ML estimates (not first-principles results).

According to ML-DFT (r2SCAN), Mo6ReIr (space group Pm-3) has an ε_2^inter(3 eV) of 25.4.

At the ML-DFT (r2SCAN) level, Dy2ZnO4 (space group C2/m) shows an effective mass of the electron polaron of 0.78 m0.